the AlP₃O₆F₆(0001) surface (space group R3̄c, no. 167) was studied in ML-r2SCAN, where its ionization energy equals 8.4 eV.

the ScHf₈TiN₁₂(104̄) surface (space group P1̄, no. 2) was studied in ML-RPBE, where its adsorption energy of S by RPBE equals -1.2 eV.

Within ML-r2SCAN, Hf₂VCo₃ (space group R3̄m, no. 166) is found to have a plasma frequency of 3.6 eV.

the SrHgF₄(101) surface (space group P4/mmm, no. 123) was studied in ML-r²SCAN+rVV10, where its surface energy equals 0.6 J/m2.

SrBiMnAsO₆ (space group Pc, no. 7) was studied in ML-r²SCAN+U, where its mean electron mass equals 1.1 m_e.

Co3IrTe8 (space group P212121) was studied in ML-r2SCAN, where its estimated band gap equals 0.0 eV.

Within ML-r²SCAN+rVV10, La4GeRuN (space group Cmcm) is found to have an energy of formation of -0.8 eV/atom.

the orthorhombic La₂TiO₅(210) surface (from the bulk band edges) was studied in ML-HSE06, where its ionization energy equals 6.8 eV.

ZnAlCN₃ (space group C2/c, no. 15) was studied in ML-r2SCAN, where its estimated band gap equals 3.1 eV.

Ac₂Ta₂O₇Cl₂ (space group P1, no. 1) was studied in ML-r2SCAN, where its electronic permittivity by r2SCAN equals 4.4.

TeS₂ (space group C2, no. 5) was studied in ML-r²SCAN+rVV10 (remark: without LO-TO splitting), where its top optical phonon equals 393 cm-1.

the Ti₃N₄(101̄0) surface (space group P6₃/m, no. 176) was studied in ML-r2SCAN, where its surface energy equals 1.4 J/m2.